Neural-network predictions for materials that may not exist.

We ran ML-DFT (r2SCAN) on Bi3MnO (space group Cmcm) and found that its bulk modulus is 39.3 GPa. When ZnWO4 (space group P2/c) is calculated with ML-r2SCAN+U, the bulk modulus is 159 GPa. When Rb2ScPuSe4 (space group P2/m) is calculated with ML-r2SCAN+rVV10, the bulk modulus is 41.2 GPa. When LaPZn (space group Pnma) is calculated with ML-DFT (r2SCAN), the bulk modulus is 80 GPa. When SrY2CdSe6S (space group P21) is calculated with ML-r2SCAN+rVV10, the bulk modulus is 57 GPa. When Hf2SeS3 (space group C2/m) is calculated with ML-r2SCAN+rVV10, the bulk modulus is 35.8 GPa. We ran ML-DFT (r2SCAN) on Sr3MgRh2O9 (space group P-3m1) and found that its bulk modulus is 155 GPa. We ran ML-DFT (r2SCAN) on Ba16HfSn7O32 (space group C2/m) and found that its bulk modulus is 107 GPa. We ran ML-r2SCAN+rVV10 on TlGaO2 (space group Ima2) and found that its bulk modulus is 69 GPa. When TiSi7C8 (space group F-43m) is calculated with ML-r2SCAN+rVV10, the bulk modulus is 219 GPa. When Sb2Ta2TeO8(TaO4)2(Ta2O7) (space group R-3) is calculated with ML-r2SCAN+rVV10, the bulk modulus is 122 GPa. We ran ML-r2SCAN+rVV10 on LiBe2AlTe3Se (space group P21) and found that its bulk modulus is 49.0 GPa.